InP(110) contacted by NbAu2 by ML-DFT-r2SCAN -> specific interfacial energy 0.97 J/m2
InAs(001) contacted by WRh3 by ML-DFT-r2SCAN -> specific interfacial energy 0.76 J/m2